crystal; functional; remark; ε_s
amorphous Ca–Si–Nb–O (16.4 at.% Ca, 11.5 at.% Si, 9.3 at.% Nb and 62.8 at.% O); ML-DFT (r2SCAN); a learned potential made the glass; 12.0
amorphous Ta–Ba–O (20.2 at.% Ta, 14.6 at.% Ba and 65.2 at.% O); ML-DFT (r2SCAN); a learned potential made the glass; 14.3
amorphous Si–B–Mg–O (18.6 at.% Si, 14.5 at.% B, 4.1 at.% Mg and 62.9 at.% O); ML-DFT (r2SCAN); a learned potential made the glass; 4.21
amorphous TiTeSeS (atomic ratio Ti:Te:Se:S = 41:33:7:19); ML-DFT (r2SCAN); a learned potential made the glass; 22.6
amorphous Hf–Si–Zr–O (16.3 at.% Hf, 10.3 at.% Si, 6.7 at.% Zr and 66.7 at.% O); ML-DFT (r2SCAN); a learned potential made the glass; 13.5
amorphous Sn–Ge–Zr–Zn–O (15.4 at.% Sn, 8.1 at.% Ge, 6.3 at.% Zr, 5.3 at.% Zn and 64.9 at.% O); ML-DFT (r2SCAN); a learned potential made the glass; 14.3
amorphous SbS (atomic ratio Sb:S = 41:59); ML-DFT (r2SCAN); a learned potential made the glass; 19.8
amorphous Hf–Nb–Sr–O (18.1 at.% Hf, 9.2 at.% Nb, 6.8 at.% Sr and 65.9 at.% O); ML-DFT (r2SCAN); a learned potential made the glass; 18.0
amorphous In66Zr18Co16 oxide; ML-DFT (r2SCAN); a learned potential made the glass; 17.6
amorphous TiSe (atomic ratio Ti:Se = 15:85); ML-DFT (r2SCAN); a learned potential made the glass; 11.4
amorphous GaAlTeSe (atomic ratio Ga:Al:Te:Se = 30:19:24:27); ML-DFT (r2SCAN); a learned potential made the glass; 12.8
amorphous MgSe (atomic ratio Mg:Se = 5:95); ML-DFT (r2SCAN); a learned potential made the glass; 8.5